Estimates, from a fitted model

Columns: ML-estimated bandgap [eV]; ML-estimated static relative permittivity; ML-estimated volume per atom [Å³]; ML-estimated shear modulus [GPa]; ML-estimated thermal conductivity λ [W/m·K]
Ba2NiO6S | 3.9, 10.8, 13.95, 40, 2.5
KZn2BBr1.96Cl0.04O3 (R32, no. 155) | 6.0, 4.87, 22.1, 13, 2.0
Ca6TiN3F7 | 3.1, 14.6, 14.03, 49, 2.2
Eu2CoGe2S6O | 2.0, 10.1, 22.2, 24, 1.4
SnCl4 | 4.6, 4.53, 31.7, 4.6, 1.3
Ca2FeOsS6 | 0.49, 16.8, 20.0, 29, 1.8
ordered MgTe0.8S0.2 (Immm, no. 71) | 3.2, 9.6, 29.5, 16, 2.3
CoGaLa2O6 | 1.7, 22.0, 11.56, 76, 3.6